Every entry in this file is a machine-learned estimate of what the listed functional would return, not a calculated or measured result. Some random noise has been added.

Estimated pairwise binding energy for substitutional Sr on the Si site and an interstitial Ru atom on neighbouring sites in SiGe, ordered as zinc blende (the real alloy is random) (remark: all defects neutral) (surrogate HSE06): 2.4 eV.
The pair binding energy (energy of the isolated neutral defects minus that of the neutral pair) for a complex of one Ti atom in an interstitial position and a vacancy on the Ga sublattice at nearest-neighbour separation in GaP (F-43m), according to surrogate HSE06, is 5.4 eV.
This section concerns interstitial C added to the BeV cluster in Si, whose capture energy (drop in energy on adding one neutral interstitial to the neutral cluster) in surrogate HSE06 is 5.7 eV.
Using surrogate r2SCAN, we find that the relaxed separation work for Ag(001) in contact with W-ended tungsten carbide-type WC(0001) across an interface containing 0.45 ML of Cr (remark: not checked against measurements) is 2.25 J/m².
Next is Co(0001)/Si2N2O(110) (sinoite structure) with 10.6 F atoms per square nanometre between film and substrate (remark: this method failed its lab check), where surrogate r2SCAN+rVV10 puts the work of separation after relaxation at about 1.1 J/m2.
For a complex of Au substituting for Al and the Zr_Al substitutional defect at nearest-neighbour separation in wurtzite AlN, we find the surrogate HSE06 association energy (energy released on pairing, with all species neutral) to be about 4.2 eV.
We consider a vacancy on the Sn sublattice with the Cu_Sn substitutional defect as its nearest neighbour in SnO2, for which the surrogate HSE06 pair binding energy (neutral charge states, negative if unbound) is 1.04 eV.
The surrogate r2SCAN+rVV10 data give the relaxed adhesion energy (work per area to split the interface, minimized over which surface keeps the impurity) for Ru(0001) on V-ended VB2(0001) (aluminium diboride structure) with 3/4 ML of S between them (remark: this method has passed no lab check, and failed one on pairs that react) as 1.80 J/m².
Within surrogate HSE06, the attachment energy (one extra neutral interstitial joining a neutral cluster, positive if bound) for silicon containing Mo at an interstitial site attached to the Ge3V cluster comes to about 2.69 eV.
Applied to In on the Ge sublattice paired with substitutional Cu on the Ge site at nearest-neighbour distance in SiGe, ordered as zinc blende (the real alloy is random), surrogate HSE06 gives the defect binding energy (pair and separate parts all uncharged, positive means bound) as about 0.3 eV.
Property: interfacial segregation energy; system: an extra S atom between lattice sites located at the Si(111)/Mg (hcp) boundary (remark: an idealized interface); surrogate r2SCAN value: about -4.91 eV.
[surrogate HSE06] The defect-pair binding energy (all species neutral, positive for attraction) for the nearest-neighbour configuration of one Pt atom in place of a host Sn atom and an extra W atom between lattice sites in litharge-type SnO is about 3.67 eV.
The short answer is that the surrogate HSE06 defect-pair binding energy (all species neutral, positive for attraction) for the O vacancy and Cl occupying one O site on neighbouring sites in cuprite Cu2O is about 0.5 eV.
The entry for an added Cl atom on top of the layer and a vacancy on the S sublattice side by side in monolayer MoS2 records the surrogate HSE06 pair binding strength (energy by which the neutral pair lies below its separate neutral constituents) as 4.23 eV.
